Within ML-r2SCAN, the interface between PdBe and a-Al₂O₃ (remark: a learned potential made the glass) is found to have a unrelaxed work of separation of 1.87 J/m².